Rough figures, taken from calculations and perturbed at random

A defect pair of Ga-site Li and N-site O in GaN was studied in approximate HSE, where its (0/+) CTL above the VBM equals 0.12 eV.
Within approximate HSE, a defect pair of O-site Cl and a missing O atom in monoclinic ZrO2 [P2_1/c] is found to have a (2+/3+) CTL above the VBM of 4.28 eV.
Within approximate HSE, a defect pair of O-site C and Hf-site Mg in baddeleyite-type HfO2 is found to have a (4−/2−) CTL above the VBM of 4.07 eV.
Within approximate HSE, a defect pair of interstitial H and an O interstitial in monoclinic Ga2O3 is found to have a (−/+) CTL above the VBM of 2.49 eV.
Within approximate HSE, La on Hf's site in HfZrO4 [Pc] (an ordered alloy) is found to have an acceptor ionization energy (−/0) of 0.76 eV.
Within approximate HSE, interstitial N next to interstitial N in wurtzite AlN [P63mc] is found to have a (0/+) CTL above the VBM of 2.9 eV.